Neural-network predictions for materials that may not exist (not calculations):

ML-r²SCAN with HSE06 band edges run on Li4P2S6 (lithium hexathiohypodiphosphate) in P-3m1, nitrogen incorporated on the sulfur sublattice (remark: further charges may be stable) finished: (-1/0) charge transition level above the VBM = 0.66 eV
ML-DD-RSH-CAM run on CaH2P2O7 in C2/c, Li on Ca's site (remark: further charges may be stable) finished: (-1/0) charge transition level above the VBM = 3.46 eV
ML-DD-RSH-CAM run on CdCu3Si3Hg2Au3S12 in P23, boron incorporated on the silicon sublattice (remark: further charges may be stable) finished: (-1/0) charge transition level above the VBM = 0.69 eV
ML-HSE06 run on Cu2WS4 (copper tungsten sulfide) in I-42m, nickel incorporated on the tungsten sublattice (remark: further charges may be stable) finished: (-1/0) charge transition level above the VBM = 1.00 eV
ML-HSE06 run on CuDy3GeSe7 in P6_3, nickel incorporated on the germanium sublattice (remark: further charges may be stable; 4f levels left out) finished: (-1/0) charge transition level above the VBM = 0.19 eV
ML-DD-RSH-CAM run on HgP2 in Pna2_1, phosphorus vacancy (remark: further charges may be stable) finished: (-1/0) charge transition level above the VBM = 0.83 eV
ML-r²SCAN with HSE06 band edges run on AuK5P2 in Cmme, hydrogen interstitial defect (remark: further charges may be stable) finished: (-1/0) charge transition level above the VBM = 1.11 eV
ML-r²SCAN with HSE06 band edges run on SnOsZrMg in F-43m, aluminum incorporated on the tin sublattice (remark: further charges may be stable) finished: (-1/0) charge transition level above the VBM = 0.00 eV
ML-HSE06 run on SnCsO3 in P-1, nitrogen incorporated on the oxygen sublattice (remark: further charges may be stable) finished: (-1/0) charge transition level above the VBM = 2.71 eV
ML-HSE06 run on LuVO4 in I41/a, Si on V's site (remark: further charges may be stable) finished: (-1/0) charge transition level above the VBM = 0.88 eV
ML-HSE06 run on CdSnP2 in I-42d, interstitial Sn (remark: further charges may be stable) finished: (-1/0) charge transition level above the VBM = 1.40 eV
ML-r²SCAN with HSE06 band edges run on BaSb2B2O7 in R32, tellurium incorporated on the antimony sublattice (remark: further charges may be stable) finished: (-1/0) charge transition level above the VBM = 3.07 eV
ML-r²SCAN with HSE06 band edges run on ZnMg5O6 in C2/m, lithium incorporated on the magnesium sublattice (remark: further charges may be stable) finished: (-1/0) charge transition level above the VBM = 0.99 eV
ML-DD-RSH-CAM run on Ga4GeO8 in C2/m, scandium incorporated on the gallium sublattice (remark: further charges may be stable) finished: (-1/0) charge transition level above the VBM = 6.03 eV
ML-DD-RSH-CAM run on TiBa4As4 in P4_2/nmc, barium self-interstitial (remark: further charges may be stable) finished: (-1/0) charge transition level above the VBM = 1.50 eV
ML-r²SCAN with HSE06 band edges run on LaBO2Te in Cmc2_1, tellurium-on-boron antisite (remark: further charges may be stable) finished: (-1/0) charge transition level above the VBM = 0.90 eV